Estimates for ideal, clean interfaces

Formula	Functional	Remark	Work per unit area to separate the interface into two free surfaces [J m⁻²]
Pa(101) [I4/mmm] grown on WSe2(0001) [P63/mmc]	ML-estimated r²SCAN+rVV10	this method failed a lab check: work of separation	1.27